Estimates, from a fitted model

# ML-estimated index n; ML-estimated characteristic Debye temperature [kelvins]; ML-estimated volume per atom [Å^3]; ML-estimated rigidity modulus [GPa]; ML-estimated thermal conductivity κ [W/(m K)]
HfTa2F14: 1.47, 233, 14.3, 17.2, 1.31
MgH2NO5 [No. 15]: 1.53, 415, 10.1, 18.2, 2.28
ZnLa2O4: 2.08, 381, 15.0, 55, 2.71
K3Tm2AsS7: 2.12, 232, 26, 16.6, 0.83
Zr3Ti2(BaO3)5 [No. 160]: 2.22, 494, 13.9, 95, 4.06
La3BO3P2: 2.70, 343, 18.3, 45.7, 2.66
CaBr2O6: 1.70, 280, 15.4, 17.4, 1.96
NSb: 3.41, 305, 16.9, 43.1, 12.1
NaFePHO5: 1.80, 519, 10.4, 43.3, 3.84
CCoF3H4: 1.49, 346, 9.2, 13.3, 1.98
Ce0.84Nd0.16O1.915: 2.34, 443, 13.6, 79, 7.0
ZnCdC2O6: 1.79, 445, 10.4, 42.4, 2.85
Na2SrSiO4: 1.62, 460, 13.4, 38.5, 2.04
Rb4Na2Tc2NiF16: 1.47, 288, 15.4, 18.9, 1.08
Pb1.83Mg0.49Nb1.51O6.39: 2.44, 327, 13.6, 47.3, 1.09
Sr2(CN2)F2 [No. 164]: 1.60, 286, 16.8, 17.9, 2.90
BaPrGaO4: 2.00, 386, 15.0, 57, 2.11
Tm2Ti2S7: 3.26, 312, 20, 38.5, 0.96
K3HoV1.92P0.08O8: 1.77, 338, 16.3, 25.4, 2.08
Ca5PN5: 2.26, 508, 15.4, 51, 3.75
Rb3MnSnBr9: 1.83, 137, 33, 7.8, 0.488
Na2Mn2Te3O12: 1.87, 418, 12.3, 49.6, 3.50
F6MgSi: 1.35, 507, 11.5, 41.0, 6.6
ZnGaSiHO5: 1.72, 503, 10.5, 51, 4.14
InGa3Fe4O12: 2.25, 544, 10.7, 75, 6.3
NaFeH2CO5 [Imma]: 1.74, 442, 10.3, 27.3, 3.07
YbH2BrO2: 1.89, 301, 12.5, 30.8, 2.81
Mn3Ga2(SiO4)3: 1.84, 633, 10.2, 84, 3.64
LiZnF3: 1.47, 464, 10.3, 38.7, 3.65
Ba2GaSiAs: 3.33, 229, 31, 22.8, 1.12
K3InSb2: 3.04, 168, 38, 9.3, 1.01
SrCl0.94Br0.06F: 1.64, 303, 19.8, 26.2, 1.74